Machine-learning estimates, not calculations

{"formula": "Cmcm SrSn(111) on Pm-3n V3Si(110)", "xc": "ML-estimated r²SCAN+rVV10", "work of separation [J/m²]": 2.26}
{"formula": "Al(111) (Fm-3m)/TaP(101) (I41md)", "xc": "ML-estimated r²SCAN+rVV10", "work of separation [J/m²]": 2.62}
{"formula": "Sr3SnO(110) (Pm-3m)/Mo3Ge(100) (Pm-3n)", "xc": "ML-estimated r²SCAN+rVV10", "work of separation [J/m²]": 1.66}
{"formula": "LaRh(010) (Cmcm)/Er(0001) (P63/mmc)", "xc": "ML-estimated r²SCAN+rVV10", "work of separation [J/m²]": 1.97}